According to ML-r2SCAN, a neutral missing O atom in cadmium niobium oxide Cd5Nb4O15 [No. 164] (O-rich growth conditions) has a defect formation enthalpy ΔHf of 4.07 eV.
According to ML-r2SCAN+rVV10, bilayer TaSe2 (remark: this method failed a lab check) has a work of adhesion (Wad) of 0.359 J m-2.
At the ML-HSE06 + SOC level, the In0.0625Ga0.9375As–InAs heterointerface, (110) orientation, at the in-plane lattice constant of GaAs (remark: this method failed a lab check) shows a barrier height for holes going from In0.0625Ga0.9375As to InAs of -0.40 eV.
According to ML-r2SCAN+rVV10, the calcium cobalt bromide Ca6CoBr10 [No. 2] has a modulus of rigidity (G) of 12.0 GPa.